Machine-learning estimates, not calculations

ZrO2 (zirconium oxide) (space group P21/c, No. 14), zirconium-vacancy-assisted migration of zirconium-site zinc, monoclinic, -4 charge state by ML-estimated DFT-r2SCAN → migration barrier 2.59 eV
Si, tellurium–cobalt defect pair (Te_Si–Co_i) by estimated DFT-HSE06 → binding energy (positive if they attract) (between neutral defects) 0.45 eV
β-Ga2O3 (space group C2/m, No. 12), molybdenum–hydrogen defect pair (Mo_Ga–H_i) by ML-DFT-HSE06 (remark: shallow levels aren't counted) → transition level above valence band (+4/+3) 1.08 eV
Al2O3 (space group R-3c), Cr migration by the interstitial mechanism, corundum, charge 0 by surrogate DFT-HSE06 → migration barrier 2.98 eV
HfZrO4 (space group Pc), La on Hf's site next to Te on O's site, an ordered alloy by ML-estimated DFT-HSE06 (remark: shallow levels aren't counted) → transition level above valence band (+3/+1) 1.47 eV
HfO2 (hafnium oxide) (space group P21/c, No. 14), hafnium-vacancy-assisted migration of hafnium-site beryllium, monoclinic, -6 charge state by surrogate DFT-r2SCAN → migration barrier 1.67 eV
bixbyite In2O3 (space group Ia-3, No. 206), carbon–oxygen defect pair (C_O–O_i) by ML-estimated DFT-HSE06 → binding energy (positive if they attract) (Fermi level at the host's own trapped hole's level) -0.45 eV
alpha-quartz SiO2 (space group P3221), C on O's site next to a vacancy of Si by estimated DFT-HSE06 → binding energy (positive if they attract) (C_O(0) + v_Si(-1) → C_O–v_Si(-1)) 6.52 eV
AlN (aluminum nitride), beryllium–nitrogen defect pair (Be_Al–N_i) by estimated DFT-HSE06 → binding energy (positive if they attract) (Be_Al(0) + N_i(+1) → Be_Al–N_i(+1)) 2.02 eV
3C-SiC (space group F-43m, No. 216), bismuth–chlorine defect pair (BiC–ClC) by estimated DFT-HSE06 (remark: shallow levels aren't counted) → transition level above valence band (+1/0) 2.08 eV
GaN (gallium nitride), iron–antimony defect pair (FeGa–SbGa) by ML-predicted DFT-HSE06 → binding energy (positive if they attract) (Fermi level at the conduction band's bottom) 1 eV
A-La2O3, tantalum–sodium defect pair (Ta_La–Na_i) by ML-estimated DFT-HSE06 → binding energy (positive if they attract) (Fermi level at mid-gap) 0.2 eV